Machine-learning estimates for real and hypothetical materials (not first-principles results):

[ML-r2SCAN] Zr3O [Pm-3n], (321) surface: γ_surf = 1.80 J/m²
[ML-r2SCAN+rVV10] NbCu2CsTe4 [Ama2], (010) surface: γ_surf = 0.22 J/m²